MnPS3 (001)/BaSnO3 (100) stack, lattice match 3 | ML-r2SCAN+rVV10 with HSE06 band edges | barrier height for holes going from MnPS3 to BaSnO3 -0.43 eV
SrPtSi (P2_13) | ML-PBEsol with spin–orbit coupling | room-temperature resistivity 29.3 uOhm cm
Pd-terminated PdCoO2 (0001)/Pb (001) interface | ML-r2SCAN+rVV10 (remark: this method failed a lab check) | W_sep 3.19 J m-2
Cs4CrSb3S8 (R-3m) | ML-HSE06 | ε_∞ 6.53
CaMg3Se4 (P-3m1), neutral point defect V_{Se}, Se-rich | ML-r2SCAN+rVV10 | defect formation enthalpy ΔH_f 4.61 eV
Rb2NpTa3O12 (R-3m), at 300 K | ML-r²SCAN | lattice thermal conductivity κ_pure of isotopically pure material 1.83 W/(m·K)
Zn4PS2Cl (I-42m) | ML-r²SCAN (remark: without LO-TO splitting) | ω_max(Γ) 384 cm⁻¹
NaInWF6(2-1-12) surface (P-31c), from the bulk band edges | ML-r2SCAN+U | ionization energy 5.65 eV